Calculated results with some random noise added

Task: estimate the approximate HSE06 result for O on C's site next to Ti on Si's site in 4H-SiC (P63mc).
Answer: binding energy (positive if they attract) (between neutral defects) 1.32 eV

Q: What does approximate HSE06 give for the complex formed by a zinc substitutional on aluminum and a carbon substitutional on oxygen (ZnAl–CO) in α-Al₂O₃ (R3̄c) (remark: C_O–Zn_Al(-2) is lower with its parts further apart)?
A: The transition level above valence band (-1/-2) is 4.37 eV.